Estimated by a model fitted to DFT

{"formula": "Pnma LaInO3(100) on Fd-3m MgAl2O4(110)", "xc": "estimated r2SCAN+rVV10", "work of separation [J/m²]": 2.78}